formula, space group, theory, remark, result
TaSe2/single-layer α-In2Se3 (octahedral In down), -, ML-r2SCAN+rVV10, -, work of adhesion W_adh for rigid separation 0.24 J/m²
monoclinic (VO)2(IO3)2·5H2O, C2/c, ML-r2SCAN+U+rVV10, -, mh* 12.4 m_0
amorphous Ta0.6Si0.4O2.3/Ga2AsSb stack, -, ML-r2SCAN with hybrid band edges, a learned potential made the glass; this method failed a lab check, CBO (Ta0.6Si0.4O2.3 relative to Ga2AsSb) 1.87 eV
Pbcm PbO(100) on P4mm PbTiO3(100), -, ML-r2SCAN+rVV10, this method failed a lab check, separation work 0.53 J/m²